Machine-learning estimates, not calculations

| compound | method | remark | work of separation W_sep [J m⁻²] |
|---|---|---|---|
| ScPO4 (110) (I4_1/amd) on a BaSiO3 (001) (P2_12_12_1) substrate | ML-r2SCAN+rVV10 | - | 0.7 |
| I4/mcm CoSn2(100) on R-3m KPrO2(0001) | ML-r2SCAN+rVV10 | this method failed a lab check: work of separation | 0.58 |
| YRh2 (100) (Fd-3m) on an YP (100) (Fm-3m) substrate | ML-r2SCAN+rVV10 | - | 2.14 |
| Hf3Te2 (001) (I4/mmm) on a Ti2GaC (0001) (P6_3/mmc) substrate | ML-r2SCAN+rVV10 | - | 2.29 |
| Ir4Si5 (10-1) (P2_1/m) on a Sc3InN (111) (Pm-3m) substrate | ML-r2SCAN+rVV10 | - | 3.28 |
| ZrTe (10-11) (P-6m2) on a W (100) (Im-3m) substrate | ML-r2SCAN+rVV10 | - | 3.41 |
| ZnGa2O4 (110) (Fd-3m) on a Li2S (110) (Fm-3m) substrate | ML-r2SCAN+rVV10 | - | 1.37 |
| TaIr3 (100) (Pm-3m) on a PbI2 (0001) (P6_3mc) substrate | ML-r2SCAN+rVV10 | this method failed a lab check: work of separation | 1.19 |
| LaPb3 (100) (Pm-3m) on a SrY2O4 (001) (Pnma) substrate | ML-r2SCAN+rVV10 | this method failed a lab check: work of separation | 1.1 |
| Al3Sc(111) on MoN-ended MoN(11−20) (δ-MoN structure) | ML-r2SCAN+rVV10 | this method has passed no lab check, and failed one on pairs that react | 3.51 |
| CuCl (110) (F-43m) on a Li3N (10-10) (P6/mmm) substrate | ML-r2SCAN+rVV10 | - | 0.46 |
| Fe2B (211) (I4/mcm) on a LaPb3 (110) (Pm-3m) substrate | ML-r2SCAN+rVV10 | - | 1.98 |
| TiGe2 (010) (Fddd) on a GeTe (100) (Fm-3m) substrate | ML-r2SCAN+rVV10 | this method failed a lab check: work of separation | 0.96 |
| Na (100) (Im-3m) on an As2S3 (010) (P2_1/c) substrate | ML-r2SCAN+rVV10 | this method failed a lab check: work of separation | 1.28 |
| Sr (10-10) (P6_3/mmc) on a CsS (101) (Immm) substrate | ML-r2SCAN+rVV10 | this method failed a lab check: work of separation | 1.8 |
| Pd2Si (0001) (P-62m) on a Ge4As2Te7 (0001) (R-3m) substrate | ML-r2SCAN+rVV10 | this method failed a lab check: work of separation | 1.12 |